Estimates from a network trained on simulations for real and hypothetical materials (not first-principles results).

PtCa₄Cu₅ (P4/mmm) was studied in ML-DFT-r2SCAN, where its bulk modulus equals 56 GPa. Within ML-DFT-r2SCAN, PuNiZn₂ (Immm) is found to have a bulk modulus of 92 GPa. Within ML-DFT-r2SCAN, MnGaMg₂ (P4/mmm) is found to have a bulk modulus of 61 GPa. Within ML-DFT-r2SCAN, Ru₂TiO₆ (Pmna) is found to have a bulk modulus of 244 GPa. CoCrO₄·H₂O (C2/c) was studied in ML-r²SCAN+U, where its bulk modulus equals 55 GPa. Within ML-DFT-r2SCAN, Ti₄YAsN₂ (P6̄m2) is found to have a bulk modulus of 156 GPa. Within ML-r²SCAN+rVV10, Sr₂AuAs (Fm3̄m) is found to have a bulk modulus of 47.9 GPa. Within ML-DFT-r2SCAN, TaVNi₅Mo₁₄Pd (Cm) is found to have a bulk modulus of 258 GPa. YRu₃ (P4/mmm) was studied in ML-DFT-r2SCAN, where its bulk modulus equals 178 GPa. Cs2Se3 (Cmc21) was studied in ML-r²SCAN+rVV10, where its bulk modulus equals 15.6 GPa. Within ML-DFT-r2SCAN, SrV₂C₂ (R3̄m) is found to have a bulk modulus of 121 GPa. Within ML-r²SCAN+D4, CaTa₆Ni₂TeC₃S₆ (C2/m) is found to have a bulk modulus of 93 GPa. YAu₂Sn₂ (I4/mmm) was studied in ML-r²SCAN+rVV10, where its bulk modulus equals 90 GPa. Within ML-DFT-r2SCAN, Sc4RuPd3 (P4/mmm) is found to have a bulk modulus of 129 GPa. Sr₂Zn₂Al₃ (C2/m) was studied in ML-DFT-r2SCAN, where its bulk modulus equals 46.9 GPa. LuMoN₂ (P6̄m2) was studied in ML-DFT-r2SCAN, where its bulk modulus equals 255 GPa.